At the ML-r2SCAN meta-GGA level, Au in Ta at 400 K shows a free energy of segregation to grain boundaries of -0.59 eV.
According to ML-r2SCAN+rVV10, a ZnSiAs2(101)/ZnGeO3(0001) stack (remark: this method failed a lab check) has a work of separation of 0.61 J/m².
At the ML-r2SCAN meta-GGA level, the (001) surface of Re6B4C5 (space group C2/m) shows a surface energy of 3.20 J/m2.
According to ML-r2SCAN+rVV10 with HSE06 band edges, a F substitutional on S (FS) in NaCuS (space group P63/mmc) (remark: further charges may be stable) has a transition level above valence band (+1/0) of 0.98 eV.
According to ML-r2SCAN meta-GGA, SnAs2O7 (space group P212121) (at 300 K) has an isotopically pure lattice thermal conductivity of 2.41 W/(m K).
According to ML-r2SCAN meta-GGA, Ba2RhPtZn6 (space group Fm-3m) has a plasma frequency of 3.32 eV.
At the ML-r2SCAN meta-GGA level, CsCu4Se3 (space group P4/mmm) shows a resistivity at 300 K of 92 μΩ cm.
According to ML-r2SCAN meta-GGA, the a-SiO2/a-HfO2 heterostructure with a ternary oxide interlayer of 50 cation% In and 50 cation% Th (remark: a learned potential made the glass; this method failed a lab check; the HfO2 is largely crystalline) has a threshold shift of -0.214 V.
According to an ML model of the study of a defect (r2SCAN, against HSE06's band edges), a N substitutional on O (NO) in yttrium orthotantalate (space group P2/c) (remark: further charges may be stable) has a defect's formation energy in mid-gap, under the growth that favours it of 1.39 eV.
According to ML-r2SCAN meta-GGA, LaRh2 on CdZnTe2(110) has an interface energy of -0.18 J/m².
At the ML-r2SCAN meta-GGA level, the (100) surface of BaCdZr2O6 (space group Pmc21) shows an ionization potential of 5.14 eV.
At the ML model of a dielectric-dependent hybrid + spin-orbit coupling level, the junction between β-AlIn0.5Ga0.5O3 and β-Al0.75Ga1.25O3, pseudomorphic on β-Ga2O3(−201) (remark: this method failed a lab check) shows a hole barrier from the first layer into the second of 0.35 eV.
At the ML-r2SCAN+rVV10 level, glassy (Ta2O5)0.325(HfO2)0.384(SiO2)0.291 (remark: a learned potential made the glass) shows a formation energy of -3.18 eV/atom.
According to ML-HSE06 hybrid DFT, Zn2SiS2 (space group R3m) has an electronic permittivity of 6.44.
According to ML-r2SCAN meta-GGA, Au4Zn5 (space group Immm) has a formation energy of -0.18 eV/atom.
At the ML-r2SCAN+rVV10 with HSE06 band edges level, Pnna BiNbO4(010) on C2/m As2Te3(100) shows a valence offset (film less substrate) of -1.26 eV.